Estimates, from a fitted model

For each compound: ML-estimated energy gap [electron volts]; ML-estimated total thermal conductivity [W/(m K)]
Ag1 Na1 Se1 = 1.17 0.78
In1.9La0.1O3 = 3.65 5.5
Sr6BiB3S12 = 2.39 0.79
Cr1 S2 = 0.86 13.2
ZnGeN1.8Ni0.2 = 2.53 8.5
K2ZnSc(SeH)Se3 = 2.54 0.86
Mn0.15Cd0.85O = 2.15 4.02
Ge0.25Si0.75O2 = 7.32 4.46
Sn0.12Ca0.88Se = 2.74 1.85
Eu1 Fe4 Ni3 O12 = 1.00 5.8
In0.3Ga0.84As0.16P0.7 = 1.62 3.42
La0.8Gd0.2H2.9 = 2.00 3.14
La1 Rb1 Se4 = 1.77 0.93
Ca0.6Sr0.4LuSi4N7 = 4.65 5.1
Zn0.8Ca0.2O = 3.50 6.7
Sc0.3B0.7H4NF4 (Pnma) = 7.78 1.87
B5 Ca2 H3 O11 = 6.99 2.80
Al1 K1 Se3 = 2.34 0.79
Ba2 Li3 Na1 S5 = 2.84 1.16
SnSe0.603O0.067S0.3I0.03 (Pnma) = 0.96 0.74
Gd2.46Sc1.54S6 = 1.87 1.37
Hg1 S4 Yb2 = 2.12 1.57
Ge0.1Pb0.9Se0.93S0.07 = 0.28 0.93
In0.47Ga0.53N = 1.88 41.1